## TiCr4Te4Se4 [P-3m1]
ML-r2SCAN meta-GGA results
estimated energy band gap: 0.0 eV

## Ta2PdTe6 [C2/m]
ML-rev-vdW-DF2 results
estimated energy band gap: 0.0 eV

## LiFe6Pd4 [P1], (0 1 1) face
ML-RPBE results
ΔE_ads(COOH) at the RPBE level: -1.0 eV

## Rb2KAlO3 [Cmme], (1 1 1) face
ML-r2SCAN meta-GGA results
ionization energy: 2.4 eV

## amorphous SiO2/HfO2 with a mixed-oxide dipole layer (75% B, 25% Lu)
ML-r2SCAN meta-GGA results
remark: a learned potential made the glass; this method failed a lab check; the HfO2 is largely crystalline
threshold voltage shift: -0.18 V

## NaSbO3/CaZr0.75Ti0.25O3 on KNbO3(001)
an ML model of a dielectric-dependent hybrid+SOC results
remark: this method failed a lab check
ΔEv (NaSbO3 relative to CaZr0.75Ti0.25O3): -0.3 eV

## 1L-SnS2 in contact with In (001)
ML-r2SCAN+rVV10 with HSE06 band edges results
remark: this method failed a lab check
n-type Schottky barrier height: 0.2 eV

## HfZrAgAuBr10 [Pm]
ML-r2SCAN+rVV10 results
estimated energy band gap: 1.8 eV

## BaCu2Se2 [Pnma], point defect H_i
ML-r2SCAN with HSE06 band edges results
remark: further charges may be stable
(+1/0) charge transition level above the VBM: 0.5 eV

## amorphous silicon indium magnesium germanium oxide (In/(Si+In+Mg+Ge) = 0.24, Mg/(Si+In+Mg+Ge) = 0.24, Ge/(Si+In+Mg+Ge) = 0.14)
ML-r2SCAN+rVV10 results
remark: a learned potential made the glass
formation energy per atom (E_form): -2.5 eV/atom

## Li16Th3ZrSe16 [Cmm2], temperature: 300
ML-r2SCAN+rVV10 results
Tr(κL)/3 of the isotopically pure material at room temperature (BTE, r2SCAN functional): 2.0 W/m·K

## amorphous SiLaYScON (30.2 at.% Si, 2.6 at.% La, 1.8 at.% Y, 2.2 at.% Sc, 48.6 at.% O and 14.5 at.% N)
ML-r2SCAN meta-GGA results
remark: a learned potential made the glass
estimated electronic band gap taking tail states into account: 3.5 eV